Machine-learning estimates, not calculations

Formula & Functional & Remark & Work of separation [J/m^2] \\
\hline
Pm-3n V3Si(111) on P63/mmc Ho(0001) & surrogate r2SCAN+rVV10 & - & 3.4 \\
α-Ti$_3$AlC$_2$(0001)/orthorhombic Ag$_3$Sn(100) interface & surrogate r2SCAN+rVV10 & - & 3.5 \\
rock-salt InTe(111)/cubic K$_2$PdCl$_6$(111) interface & surrogate r2SCAN+rVV10 & this method failed a lab check: work of separation & 0.7 \\
hexagonal AuSn(0001)/trigonal Sc$_2$C(0001) interface & surrogate r2SCAN+rVV10 & - & 2.8 \\